Machine-learning estimates, not calculations

monoclinic zirconia (space group P21/c), Cd_{i} diffusion, charge state +2 by estimated DFT (r2SCAN) => migration barrier 2.38 eV
GaSb (space group F-43m), Ti migration by the vacancy mechanism, zinc-blende, on Ga's site, paired with a vacancy of Ga, charge +1 by estimated DFT (r2SCAN) => migration barrier 1.72 eV
3C-silicon carbide (space group F-43m), vacancy-assisted diffusion of substitutional N on Si sites, charge state -2 by surrogate DFT (r2SCAN) => migration barrier 4.19 eV
gold (Au), vacancy-assisted diffusion of substitutional Sn on Au sites by ML-predicted DFT (r2SCAN) => migration barrier 0.68 eV
bixbyite yttrium oxide (space group Ia-3), vacancy-assisted diffusion of substitutional Sr on Y sites, charge state -4 by surrogate DFT (r2SCAN) => migration barrier 2.7 eV
rutile titanium dioxide (space group P42/mnm), Ni_{i} diffusion, charge state 0 by surrogate DFT (r2SCAN) => migration barrier 0.56 eV
monoclinic hafnium oxide (space group P21/c), vacancy-assisted diffusion of substitutional Cd on Hf sites, charge state -6 by ML-DFT (r2SCAN) => migration barrier 2.34 eV
bixbyite indium oxide (space group Ia-3), W_{i} diffusion, charge state +6 by ML-hybrid DFT (HSE06) => migration barrier 1.69 eV
zinc-blende boron arsenide (space group F-43m), Br_{i} diffusion, charge state +1 by ML-estimated DFT (r2SCAN) => migration barrier 1.77 eV
cadmium telluride (CdTe), Pd_{i} diffusion, charge state 0 by surrogate DFT (r2SCAN) => migration barrier 0.47 eV
ordered zinc-blende InGaAs2 (space group P-4m2), Mo_{i} diffusion, charge state +1 by estimated DFT (r2SCAN) => migration barrier 0.66 eV
zinc-blende boron nitride (space group F-43m), Ru_{i} diffusion, charge state +2 by ML-predicted DFT (r2SCAN) => migration barrier 2.96 eV
rhombohedral lanthanum aluminate (space group R-3c), Bi_{i} diffusion, charge state +1 by ML-estimated DFT (r2SCAN) => migration barrier 1.14 eV
rutile germanium dioxide (space group P42/mnm), vacancy-assisted diffusion of substitutional C on O sites, charge state +2 by estimated DFT (r2SCAN) => migration barrier 2.58 eV
aluminum nitride (AlN), Fe_{i} diffusion, charge state +3 by ML-predicted DFT (r2SCAN) => migration barrier 2.07 eV
TiC (space group Fm-3m), In migration by the vacancy mechanism, rock-salt, on C's site, paired with a vacancy of C by ML-estimated DFT (r2SCAN) => migration barrier 5.36 eV
orthorhombic yttrium fluoride (space group Pnma), Ge_{i} diffusion, charge state +4 by ML-DFT (r2SCAN) => migration barrier 2.04 eV
zinc selenide (ZnSe), Mo_{i} diffusion, charge state +2 by ML-DFT (r2SCAN) => migration barrier 0.96 eV
α-quartz silica (space group P3221), H_{i} diffusion, charge state +1 by ML-DFT (r2SCAN) => migration barrier 0.48 eV
zinc oxide (ZnO), vacancy-assisted diffusion of substitutional N on O sites, charge state -1 by ML-estimated DFT (r2SCAN) => migration barrier 2.69 eV
C (space group Fd-3m), Mg migration by the interstitial mechanism, diamond-cubic, charge 0 by surrogate hybrid DFT (HSE06) => migration barrier 2.37 eV
gallium phosphide (GaP), vacancy-assisted diffusion of substitutional N on P sites, charge state -2 by ML-DFT (r2SCAN) => migration barrier 2.63 eV
indium phosphide (InP), Ni_{i} diffusion, charge state +2 by surrogate hybrid DFT (HSE06) => migration barrier 0.89 eV
garnet YAG (space group Ia-3d), vacancy-assisted diffusion of substitutional Br on O sites, charge state +1 by ML-estimated DFT (r2SCAN) => migration barrier 3.26 eV
Al2O3 (space group C2/m), Mo migration by the interstitial mechanism, θ-phase, charge +4 by ML-estimated DFT (r2SCAN) => migration barrier 1.82 eV
ordered zinc-blende SiGe (space group F-43m), Ta_{i} diffusion, charge state +2 by surrogate DFT (r2SCAN) => migration barrier 2.17 eV
ZrSiO4 (space group I41/amd), Ga migration by the interstitial mechanism, zircon-type, charge +3 by ML-estimated DFT (r2SCAN) => migration barrier 0.3 eV
bulk 2H-tungsten disulfide (space group P63/mmc), Ta_{i} diffusion, charge state +1 by estimated hybrid DFT (HSE06) => migration barrier 1.48 eV
bixbyite scandium oxide (space group Ia-3), Sb_{i} diffusion, charge state +1 by ML-predicted DFT (r2SCAN) => migration barrier 1.22 eV
gallium arsenide (GaAs), Ta_{i} diffusion, charge state +2 by ML-predicted DFT (r2SCAN) => migration barrier 1.84 eV
wurtzite beryllium oxide (space group P63mc), S_{i} diffusion, charge state +2 by estimated DFT (r2SCAN) => migration barrier 1.9 eV
fluorite-type cobalt disilicide (space group Fm-3m), vacancy-assisted diffusion of substitutional S on Co sites by ML-estimated DFT (r2SCAN) => migration barrier 2.99 eV